Approximate values: calculated results with some random noise added.

The approximate HSE06 hybrid DFT prediction for the (-/3-) charge transition level below the CBM of a vacant sulfur site adjacent to a vacant sulfur site in 2H-MoS2 (remark: v_S–v_S(-3) has its parts in two layers) is about -0.12 eV.
For the (+/0) charge transition level above the VBM for magnesium incorporated on the aluminum sublattice adjacent to carbon incorporated on the aluminum sublattice in α-Al2O3, the approximate r2SCAN meta-GGA value is about 0.5 eV.
According to approximate r2SCAN meta-GGA, the metastable (0/-) charge transition level above the VBM for a hydrogen interstitial defect adjacent to zinc incorporated on the aluminum sublattice in corundum (Al2O3) equals about 5.8 eV.
With the approximate r2SCAN meta-GGA functional, the E_seg at the most stable site for Ga dissolved in Al at 450 K works out to about -0.3 eV.
Approximate HSE06 hybrid DFT | a hydrogen interstitial defect adjacent to beryllium incorporated on the gallium sublattice in GaSb | association energy (positive if bound) for neutral pair from neutral constituents | about 1.09 eV
With the approximate HSE06 hybrid DFT functional, the migration energy in the (0 0 1) plane for Ru migration by the interstitial mechanism in ZnO (P63mc, wurtzite, charge +2) (remark: At the highest saddle the closed shell isn't the lowest electronic state; If the spin changes on the way, to 4 unpaired electrons, the barrier in r2SCAN in the smaller cell could be as low as 1.13 eV; If the spin changes on the way, to 2 unpaired electrons, the barrier in r2SCAN could be as low as 1.01 eV; If the spin changes on the way, to 2 unpaired electrons, the barrier in HSE06 could be as low as 1.35 eV) works out to 2.27 eV.
The metastable (4+/3+) charge transition level below the CBM obtained with approximate HSE06 hybrid DFT for lanthanum incorporated on the hafnium sublattice adjacent to carbon incorporated on the oxygen sublattice in monoclinic HfO2 is 4.25 eV.
When the cubic CdS(110)/tetragonal HgCdTe2(100) [zincblende (110)] heterojunction is treated with approximate r²SCAN+rVV10 with HSE06 band edges, the conduction band offset (CdS relative to HgCdTe2) is about 0.63 eV.
We report the approximate r2SCAN meta-GGA upper limit of the migration energy within the (2 0 -1) plane for bromine interstitial migration in θ-Al2O3 (C2/m, charge state +1) as about 2.49 eV.
Evaluating the energy of segregation from the bulk for a substitutional sulfur impurity at the amorphous-Ti0.50Si0.50-on-Si contact (sample 13, atomic plane 1, Si site 2, first shell of 2 Ti and 3 Si) with approximate r²SCAN (Ansatz, on VASP's structure) gives about -1.85 eV.
When the interface of In0.25Ga0.75N on GaN(0001) is treated with approximate r2SCAN meta-GGA, the conduction band offset (In0.25Ga0.75N relative to GaN) is about -0.55 eV.
In the approximate r2SCAN meta-GGA description of diffusion of aluminum-site germanium via aluminum vacancies in AlN (charge state -2), the energy of the highest saddle point for an impurity jump is 3.0 eV.
At the approximate HSE06 hybrid DFT level, the (0/-) charge transition level above the VBM for a vacant gallium site adjacent to an arsenic antisite on the gallium site in GaAs (remark: As_Ga–v_Ga can rearrange into a lower defect) is about 0.4 eV.
Checked the approximate r²SCAN+rVV10 with HSE06 band edges conduction band offset (BiI3 relative to BaSrTi2O6) for the rhombohedral BiI3(01-12)/tetragonal BaSrTi2O6(110) [perovskite (100)] heterojunction and got 0.14 eV.
The approximate r²SCAN (VASP, relaxed) n-SBH change for B for Ge in plane 4 (site 3, with 3 Ge and 1 Si as neighbours) at a contact of amorphous Ti0.33(Si,Ge)0.67 on Si0.5Ge0.5, sample 2 is 0.71 eV.
For the 2D heterostructure Mo0.5W0.5Te2/WS2 (remark: this method failed a lab check: barrier for holes), approximate r²SCAN+rVV10 with HSE06 band edges gives the valence band offset (WS2 relative to Mo0.5W0.5Te2) as -0.74 eV.
The predicted E_seg at the most stable site for Li dissolved in W at 700 K, using approximate r2SCAN meta-GGA, is -1.0 eV.
